Approximate values from a learned model for real and hypothetical materials (not calculations).

According to ML-DFT (r2SCAN), Ge₂In (I4/mcm, no. 140) has an imaginary permittivity ε″ at 633 nm of 37.4. At the ML-r²SCAN+U+rVV10 level, Cl₈Ga₂Mn (Pmma, no. 51) shows a maximum integrated spin magnetization within an atomic sphere of 4.46 μB. At the ML-DFT (r2SCAN) level, AgTiY₄ (P3m1, no. 156) shows a lowest of the three principal unscreened plasma energies of 1.27 eV. According to ML-DFT (r2SCAN), Ir₃Pd₅ (P3̄m1, no. 164) has a magnetic energy difference ΔE = E_other − E_FM (lowest-energy other order) of -1 meV per magnetic atom. According to ML-r²SCAN with spin–orbit coupling, K2As(CO3)(PO4) (Cmmm) has a coefficient α of the linear-in-k spin splitting in the conduction band of 0.0000 eV Å. According to ML-DFT (r2SCAN), Ba2Ca3Al5Sn (P-6m2) has an electronic DOS g(E_F) of 0.290 per eV per atom. According to ML-r²SCAN+rVV10, Sc₂SnTe₃Y₆ (C2/m, no. 12) has a stiffness coefficient c66 of 37.9 GPa. At the ML-DFT (r2SCAN) level, CIrU (P6̄2m, no. 189) shows an electronic DOS g(E_F) of 0.69 per eV per atom.